Task: estimate the ML-r²SCAN+rVV10 result for bilayer NbPt2Te3 (remark: this method failed a lab check).
Answer: work of adhesion 0.40 J m-2